| formula | space group | method | IR intensity of the most intense mode [km/mol] |
|---|---|---|---|
| Ca(SeCN)$_{2}$ | P$\bar{1}$ | ML-r2SCAN | 1533 |